Rough figures, taken from calculations and perturbed at random.

If approximate DFT-HSE06 is used for Hf diffusing interstitially in indium phosphide (#216, zinc-blende, q=+2), the resulting migration barrier (in all three dimensions) is about 0.82 eV.
According to approximate DFT-HSE06, the migration barrier (in all three dimensions) for the Cl–vacancy pair moving on the O sublattice in indium oxide (#206, bixbyite, q=+3) equals 2.20 eV.
In the approximate DFT-r2SCAN description of Co diffusing interstitially in IGZO (#10, ordered crystalline, q=+2, unpaired electrons: 3), the migration barrier (along [0 1 0]) is 0.0 eV.
System: the Ga–vacancy pair moving on the Rh sublattice in rhodium (#225, fcc); functional: approximate DFT-r2SCAN; migration barrier (in all three dimensions): 1.57 eV.
Approximate DFT-HSE06 | Ta diffusing interstitially in tin monoxide (#129, tetragonal, q=+3) (remark: r2SCAN's barrier changed by +0.70 eV from the smaller supercell to the larger, so it may not be converged in the cell's size) | migration barrier (within the (0 0 1) plane) | about 1.7 eV
For Mo diffusing interstitially in aluminum nitride (#186, wurtzite, q=+2, unpaired electrons: 2), we find the approximate DFT-r2SCAN migration barrier (within the (0 0 1) plane) to be about 2.15 eV.
If you need the migration barrier (in all three dimensions) for W diffusing interstitially in zinc selenide (#216, zinc-blende, q=+3, unpaired electrons: 3), approximate DFT-HSE06 gives about 1.05 eV.
At the approximate DFT-r2SCAN level, the migration barrier (within the (0 0 1) plane) for Hf diffusing interstitially in tungsten diselenide (#194, bulk 2H, q=+2, unpaired electrons: 2) (remark: r2SCAN's barrier changed by -0.15 eV from the smaller supercell to the larger, so it may not be converged in the cell's size) is about 0.99 eV.
Estimated migration barrier (within the (0 0 1) plane) for the B–vacancy pair moving on the C sublattice in silicon carbide (#186, 4H, q=+1) (approximate DFT-HSE06): about 5.56 eV.
The approximate DFT-r2SCAN result for the migration barrier (in all three dimensions) of Li migration by the interstitial mechanism in ZnSe (F-43m, zinc-blende, charge +1) is 0.59 eV.
